Output of a DFT surrogate (not calculations).

ML-r2SCAN meta-GGA run on amorphous HfO2–largely disordered SbTi interface (remark: a learned potential made the glass; this method failed a lab check) finished: EWF = 3.78 eV